Approximate values: calculated results with some random noise added.

In approximate r²SCAN, the segregation energy (from the interior of Si) associated with the Si-on-Si0.75Ge0.25(001) heterojunction with Se incorporated on an interfacial Ge or Si lattice site (incorporated dose: 1.66x10^14 at/cm2) (remark: the alloy is an ordered stand-in) is -0.1 eV.
If you need the shift of the electron barrier for phosphorus replacing silicon at site 1 (surrounded by 2 Ge and 2 Si) in atomic layer 1 of sample 2 of an amorphous Ti0.33(Si,Ge)0.67 contact on Si0.5Ge0.5, approximate r²SCAN (Ansatz, on VASP's structure) gives -0.2 eV.
The approximate HSE prediction for the partition energy (inside Si0.5Ge0.5 less inside Si) of interstitial O at the Si0.5Ge0.5/Si(110) interface (incorporated dose: 1.19x10^14 at/cm2) (remark: the alloy is an ordered stand-in) is -0.15 eV.
Note on Pd migration by the vacancy mechanism in Ta (Im-3m, bcc, on Ta's site, paired with a vacancy of Ta): activation energy of diffusion with approximate r²SCAN is 4.2 eV.
The free energy of segregation to grain boundaries obtained with approximate r²SCAN for a solid solution of strontium in nickel at a temperature of 700 K is -2.25 eV.
We report the approximate r²SCAN+rVV10 with HSE06 band edges conduction offset (film less substrate) for the GeAsSe(001) (Pnna)/SiO2(110) (I-42d) heterojunction as -2.56 eV.
Approximate r²SCAN puts the partition energy (inside Ge less inside Si) for C_Ge or C_Si at the Ge/Si(111) interface (incorporated dose: 1.95x10^14 at/cm2) at 0.14 eV.
Based on approximate r²SCAN, the lowest energy found relative to the nearest pair (charge 0, 4.01 Å apart) for the As–Al complex (As_Ge–Al_Ge) in Ge is estimated at about 0.5 eV.
For sample 1 of the Si/amorphous Ti0.50Si0.50 junction with Si replaced by As at site 9 of the film (neighbour shell of 6 Ti and 3 Si), we find the approximate HSE06 (Ansatz, unrelaxed, k points: 2) segregation energy from the bulk to be about -0.57 eV.
Within the approximate HSE approximation, the binding energy (positive if they attract) (between neutral defects) for the Sc–Ca complex (Sc_Al–Ca_Al) in AlN takes the value 0.14 eV.
When interstitial Au diffusion in CSi (P63mc, 4H, -1 charge state) is treated with approximate r²SCAN, the migration barrier (within the (0 0 1) plane) is about 2.09 eV.
The value we adopt for the approximate HSE segregation energy (from the interior of Si) of F as an interstitial at the interface of Ge on Si(111) (1.95×10¹⁴ per cm²) (remark: another sort of site lies lower) is about 0.0 eV.
In approximate r²SCAN, the upper bound on the migration barrier (in all three dimensions) associated with Al migration by the interstitial mechanism in La2O3 (P-3m1, hexagonal, charge +3) (remark: The lowest form distorts the whole of the smaller supercell, so paths through it had only the larger one's lighter search; The lowest form's or the saddle's largest moves, in the smaller cell and then in HSE06, add up to over 0.8 Å, so HSE06's value is less sure) is about 3.07 eV.
The transition level above valence band (+4/+3) obtained with approximate r²SCAN for the vacancy–Cl complex (V_C–Cl_C) in 4H-CSi (P63mc) (remark: Cl_C–v_C(+4) may not be converged) is -0.39 eV.
Using approximate r²SCAN, we find that the activation energy of diffusion for diffusion of the Al_Ag-V_Ag complex in Ag is about 1.32 eV.
The short answer is that the approximate HSE transition level above valence band (+1/0) for the N–Ge complex (N_O–Ge_Ga) in β-Ga2O3 is 1.8 eV.
